Rough figures, taken from calculations and perturbed at random

1. o-HfO2 (Pca2_1), Ta–C defect pair (Ta_Hf–C_O): approximate hybrid DFT (HSE06) (remark: the host may rearrange around C_O–Ta_Hf(+5)) (3+/5+) charge transition level above the VBM 2.72 eV
2. zinc-blende GaAs (F-43m), As on Ga's site next to Zn on Ga's site: approximate hybrid DFT (HSE06) acceptor ionization energy (−/0) 0.91 eV
3. alpha-quartz SiO2 (P3221), Mg on Si's site next to N on O's site: approximate hybrid DFT (HSE06) (remark: Mg_Si–N_O(-3) may not be converged; Mg_Si–N_O can rearrange into a lower defect) (3−/2−) charge transition level above the VBM 5.34 eV
4. 2H-WSe2 (P63/mmc), vacancy of Se next to a vacancy of W: approximate hybrid DFT (HSE06) (remark: a lower state of v_Se–v_W(-1) may be missing) acceptor ionization energy (−/0) 0.17 eV